Surrogate-model predictions

bixbyite In2O3 (Ia-3), C at a site normally held by In and the V_In defect on neighbouring sites by ML-predicted HSE06 (remark: shallow levels aren't counted) → ε(+2/+1) above the valence band maximum 0.75 eV
4H-SiC (P63mc), O on C's site next to Sc on Si's site by ML-estimated HSE06 (remark: shallow levels aren't counted) → thermodynamic charge transition level (+1/0) from the valence band 2.52 eV
monoclinic ZrO2, nearest-neighbor pair of Re on the Zr site and Nb replacing a Zr atom by estimated HSE06 → binding energy of the pair in charge state -3 -0.17 eV
HfO2 (P21/c), Re_int with charge +1, monoclinic by ML-predicted r2SCAN → diffusion barrier 3.27 eV
wurtzite GaN (P63mc), Y on Ga's site next to a vacancy of Ga by ML-estimated HSE06 (remark: shallow levels aren't counted) → charge transition level (-2/-3) below the conduction band minimum 0.99 eV
α-Al2O3, -3 state of vacancy-mediated Cd_Al (V_Al partner) by estimated HSE06 → migration energy 2.47 eV